Estimated by a model fitted to DFT

crystal & functional & remark & separation work [J/m^2] \\
\hline
hexagonal Ti (10$\bar{1}$0)/hexagonal SrCuAs (10$\bar{1}$0) interface & ML-estimated r2SCAN+rVV10 & this method failed a lab check: work of separation & 2.11 \\
orthorhombic YGe (001)/cubic NdHg (110) interface & ML-estimated r2SCAN+rVV10 & - & 1.76 \\
tetragonal TiAl (001)/rhombohedral LiRhO$_2$ (10$\bar{1}$4) interface & ML-estimated r2SCAN+rVV10 & this method failed a lab check: work of separation & 4.52 \\
tetragonal TiAl$_3$ (112)/orthorhombic MgTi$_2$O$_5$ (110) interface & ML-estimated r2SCAN+rVV10 & this method failed a lab check: work of separation & 1.4 \\